Compound	Space group	System	Functional	Remark	Result
SmScS3	Pnma	neutral Sc vacancy, Sc-rich	ML-DFT (r2SCAN)	4f moments left out	Δμ_tot 1.0 Bohr magnetons
trigonal CsAgMnF6	P312, #149	-	ML-r²SCAN + spin-orbit coupling	-	r2SCAN band gap with spin-orbit coupling 1.9 eV
monoclinic Na4ZrGeTe2O12	Pm, #6	-	ML-r²SCAN+U shifted to the HSE06 gap	-	birefringence in the long-wavelength limit 0.018
tetragonal LiRb2ZrTe4	I-4, #82	-	ML-hybrid DFT (HSE06)	-	predicted minimum direct band gap with spin-orbit coupling 1.0 eV
Pt8Co2Ge	Pm	-	ML-DFT (r2SCAN)	-	elastic constant C44 67 GPa
rhombohedral CaBi2TiO6	R3, #146	-	ML-DFT (r2SCAN)	-	highest polar longitudinal optical phonon frequency 686 cm⁻¹
NaBaIrH6	F-43m	-	ML-DFT (r2SCAN)	-	highest electromechanical coupling k² in the thickness-shear mode 15 %
rhombohedral CaAgZrF7	R3, #146	-	ML-DFT (r2SCAN)	-	electron mass parallel to the c-axis 0.7 m₀